ML-r2SCAN+rVV10 gives a neutral Zn vacancy in Zn4Te3S (P-4m2) (Zn-rich) a defect formation energy of 2.50 eV.

ML-HSE06 on a learned potential's paths gives silver diffusing interstitially in Ag₂ZnSiS₄ (Pmn2₁, no. 31) (ion charge: 1, path: the easiest) a migration energy of 0.15 eV.

ML-r2SCAN+rVV10 predicts that the Cu₃AlSe₄(110) surface (I4̄2m, no. 121) has a γ_surf of 0.64 J/m2.

ML-r2SCAN+rVV10 gives bilayer HgBi2S4 (remark: this method failed a lab check) a work of adhesion (Wad) of 0.501 J/m2.

ML-r2SCAN with HSE06 band edges gives TaCr₂/Ga₂AsSb(001) (remark: this method failed a lab check) a barrier height ΦBn of 0.18 eV.

ML-RPBE gives the (110) surface of Ni3Al4 (Ia-3d) a *N₂ adsorption energy ΔE from RPBE of -0.26 eV.

ML-r2SCAN with HSE06 band edges predicts that niobium incorporated on the tungsten sublattice (Nb_W) in sanmartinite (zinc tungstate) (defect formation energy minimized over growth conditions) (remark: further charges may be stable) has a formation energy for EF in the middle of the band gap of 0.91 eV.

ML-r2SCAN+rVV10 predicts that Sr₄Fe₃Si₄Te₃IrPb (P4/mmm, no. 123) has a bulk modulus K of 57 GPa.